# Approximate values from a learned model (not first-principles results)

When La<sub>3</sub>Se<sub>4</sub> deposited on ZnO(10-10) is calculated with ML-r2SCAN with HSE06 band edges (remark: this method failed a lab check), the n-type Schottky barrier height is -0.34 eV.
When VSi<sub>2</sub> deposited on GaN(10-10) is calculated with ML-r2SCAN with HSE06 band edges (remark: this method failed a lab check), the n-type Schottky barrier height is 0.66 eV.
When Nb<sub>3</sub>Sn deposited on ZnO(000-1) is calculated with ML-r2SCAN with HSE06 band edges (remark: this method failed a lab check), the n-type Schottky barrier height is 0.23 eV.
We ran ML-r2SCAN with HSE06 band edges on ZrVSi deposited on InGaAs<sub>2</sub>(110) (remark: this method failed a lab check) and found that its n-type Schottky barrier height is -0.14 eV.
When TaPd<sub>3</sub> deposited on ZnTe(110) is calculated with ML-r2SCAN with HSE06 band edges (remark: this method failed a lab check), the n-type Schottky barrier height is 1.11 eV.
We ran ML-r2SCAN with HSE06 band edges on Pt<sub>3</sub>Te<sub>4</sub> deposited on β-Ga<sub>2</sub>O<sub>3</sub>(001) (remark: this method failed a lab check) and found that its n-type Schottky barrier height is 1.28 eV.
We ran ML-r2SCAN with HSE06 band edges on ZrVSi deposited on BAs(110) (remark: this method failed a lab check) and found that its n-type Schottky barrier height is 1.42 eV.
We ran ML-r2SCAN with HSE06 band edges on NbIr<sub>3</sub> deposited on AlGaN<sub>2</sub>(0001) (remark: this method failed a lab check) and found that its n-type Schottky barrier height is 2.42 eV.
When NiZn deposited on 6H-SiC(000-1) is calculated with ML-r2SCAN with HSE06 band edges (remark: this method failed a lab check), the n-type Schottky barrier height is 0.98 eV.
When TaPd<sub>2</sub> deposited on AlGaSb<sub>2</sub>(110) is calculated with ML-r2SCAN with HSE06 band edges (remark: this method failed a lab check), the n-type Schottky barrier height is 0.44 eV.
We ran ML-r2SCAN with HSE06 band edges on ScRe<sub>2</sub> deposited on Si(100), with interfacial Ir (remark: this method failed a lab check) and found that its n-type Schottky barrier height is 0.37 eV.
We ran ML-r2SCAN with HSE06 band edges on NbRh<sub>3</sub> deposited on AlGaN<sub>2</sub>(10-10) (remark: this method failed a lab check) and found that its n-type Schottky barrier height is 2.03 eV.
When Ti<sub>3</sub>Pt<sub>5</sub> deposited on BP(110) is calculated with ML-r2SCAN with HSE06 band edges (remark: this method failed a lab check), the n-type Schottky barrier height is 1.30 eV.
We ran ML-r2SCAN with HSE06 band edges on ScIn<sub>3</sub> deposited on Si(100), with interfacial W (remark: this method failed a lab check) and found that its n-type Schottky barrier height is 0.18 eV.
We ran ML-r2SCAN with HSE06 band edges on PtIn2 on AlN(000-1) (remark: this method failed a lab check) and found that its n-type Schottky barrier height is 3.47 eV.
We ran ML-r2SCAN with HSE06 band edges on Nb<sub>2</sub>AlC deposited on Ge(111) (remark: this method failed a lab check) and found that its n-type Schottky barrier height is 0.48 eV.
When HfPt<sub>3</sub> deposited on diamond(110) is calculated with ML-r2SCAN with HSE06 band edges (remark: this method failed a lab check), the n-type Schottky barrier height is 4.20 eV.
When Fe<sub>2</sub>P deposited on AlSb(001) is calculated with ML-r2SCAN with HSE06 band edges (remark: this method failed a lab check), the n-type Schottky barrier height is 0.97 eV.
When V<sub>3</sub>Pd deposited on 6H-SiC(0001) is calculated with ML-r2SCAN with HSE06 band edges (remark: this method failed a lab check), the n-type Schottky barrier height is 0.73 eV.
We ran ML-r2SCAN with HSE06 band edges on NbIr<sub>3</sub> deposited on ZnTe(001) (remark: this method failed a lab check) and found that its n-type Schottky barrier height is 1.49 eV.
When Au<sub>2</sub>Ga deposited on GaN(000-1) is calculated with ML-r2SCAN with HSE06 band edges (remark: this method failed a lab check), the n-type Schottky barrier height is 1.28 eV.
When Ru on β-Ga2O3(100) is calculated with ML-r2SCAN with HSE06 band edges (remark: this method failed a lab check), the n-type Schottky barrier height is 0.57 eV.
When V<sub>3</sub>Ge deposited on 3C-SiC(110) is calculated with ML-r2SCAN with HSE06 band edges (remark: this method failed a lab check), the n-type Schottky barrier height is 0.36 eV.
We ran ML-r2SCAN with HSE06 band edges on CuAl deposited on GaSb(100) (remark: this method failed a lab check) and found that its n-type Schottky barrier height is 0.31 eV.
When ScIn<sub>3</sub> deposited on Si(111) is calculated with ML-r2SCAN with HSE06 band edges (remark: this method failed a lab check), the n-type Schottky barrier height is 0.27 eV.
We ran ML-r2SCAN with HSE06 band edges on V<sub>3</sub>Ir deposited on GaN(000-1) (remark: this method failed a lab check) and found that its n-type Schottky barrier height is 1.08 eV.
We ran ML-r2SCAN with HSE06 band edges on ErSb deposited on 3C-SiC(100) (remark: this method failed a lab check; 4f levels left out) and found that its n-type Schottky barrier height is 0.50 eV.
When TiRu deposited on 3C-SiC(100) is calculated with ML-r2SCAN with HSE06 band edges (remark: this method failed a lab check), the n-type Schottky barrier height is 0.44 eV.
When Pd<sub>3</sub>B deposited on Ge(111) is calculated with ML-r2SCAN with HSE06 band edges (remark: this method failed a lab check), the n-type Schottky barrier height is 0.66 eV.
When AgZn deposited on InAs(100) is calculated with ML-r2SCAN with HSE06 band edges (remark: this method failed a lab check), the n-type Schottky barrier height is -0.34 eV.
When Zr<sub>5</sub>Si<sub>3</sub> deposited on 3C-SiC(110) is calculated with ML-r2SCAN with HSE06 band edges (remark: this method failed a lab check), the n-type Schottky barrier height is 0.48 eV.
When Hf5Ge3 on InGaP2(001) is calculated with ML-r2SCAN with HSE06 band edges (remark: this method failed a lab check), the n-type Schottky barrier height is 0.81 eV.